Estimated by a model fitted to DFT

monoclinic HfO2, Re_{Hf}-Ti_{Hf} pair
functional: surrogate HSE06 hybrid DFT
remark: shallow levels aren't counted
transition level ε(2+/3+) measured down from the CBM: 3.7 eV

zinc-blende CSi, Ga_{C}-Ge_{Si} pair
functional: ML-predicted HSE06 hybrid DFT
remark: shallow levels aren't counted
transition level ε(+/2+) measured down from the CBM: 2.05 eV

tetragonal SrTiO3 (I4/mcm), Hf on Sr's site next to Mg on Ti's site
functional: surrogate HSE06 hybrid DFT
remark: shallow levels aren't counted
transition level ε(0/2+) measured down from the CBM: 2.69 eV

diamond cubic Si, V_{Si}-Cu_{i} pair
functional: estimated HSE06 hybrid DFT
remark: shallow levels aren't counted
donor ionization energy (0/+): 0.91 eV

low quartz (O2Si), V_{Si}-F_{i} pair
functional: ML-estimated HSE06 hybrid DFT
remark: shallow levels aren't counted
transition level ε(-/0) measured down from the CBM: 5.19 eV

wurtzite GaN (P63mc), Al on Ga's site next to La on Ga's site
functional: ML-predicted HSE06 hybrid DFT
remark: shallow levels aren't counted
donor ionization energy (0/+): 2.98 eV

zinc-blende GaAs (F-43m), Li on Ga's site next to interstitial Cl
functional: surrogate HSE06 hybrid DFT
remark: shallow levels aren't counted
donor ionization energy (0/+): 1.28 eV

wurtzite AlN (P63mc), Be_{Al}-C_{i} pair
functional: ML-predicted HSE06 hybrid DFT
remark: shallow levels aren't counted
transition level ε(+/3+) measured down from the CBM: 4.17 eV